Ba4Sn3 (space group I-43d), (411) surface by ML-PBEsol → specific surface energy 0.5 J/m^2
Ac₂Li₂Np₄O₁₅ (010) surface (space group Cmm2) by ML-r2SCAN+rVV10 → specific surface energy 0.8 J/m^2
H₂Rb₂SSe (112̄) surface (space group Pm) by ML-r2SCAN+rVV10 → specific surface energy 0.2 J/m^2
ZrO(SO₄) (zirconyl sulfate) (space group Pnma), (011) surface by ML-r2SCAN → specific surface energy 0.6 J/m^2
Mg14In35Ag2Pd3Pt24 (space group Cmm2), (010) surface by ML-r2SCAN → specific surface energy 0.9 J/m^2
CN₁₃Si₈SrY₃ (101̄0) surface (space group P3) by ML-r2SCAN → specific surface energy 2.1 J/m^2
C₁₇H₂₆N₂O₉ (101̄) surface (space group Pm) by ML-r2SCAN+rVV10 → specific surface energy 0.2 J/m^2
Co₃LiO₅ (100) surface (space group C2/m) by ML-r2SCAN+rVV10 → specific surface energy 1.4 J/m^2
Pd₃Ta (303̄1) surface (space group P6₃/mmc) by ML-r2SCAN → specific surface energy 2.1 J/m^2
CeNi₂ (0001) surface (space group P6₃/mmc) by ML-r2SCAN → specific surface energy 1.3 J/m^2
Ca₃Ga₈Pd₃ (010) surface (space group Immm) by ML-r2SCAN → specific surface energy 1.1 J/m^2
La₅Sb₂Si₂ (100) surface (space group Cmce) by ML-r2SCAN → specific surface energy 0.6 J/m^2
LiMn₂NdO₆ (012) surface (space group Pmmm) by ML-r2SCAN → specific surface energy 1.4 J/m^2
Be2TiN2 (space group Cm), (010) surface by ML-r2SCAN → specific surface energy 1.8 J/m^2
CaO₆SiSrTi (011̄8) surface (space group R3) by ML-r2SCAN → specific surface energy 1.2 J/m^2
HfLa₄P₅ (101̄7) surface (space group R3̄m) by ML-r2SCAN → specific surface energy 0.9 J/m^2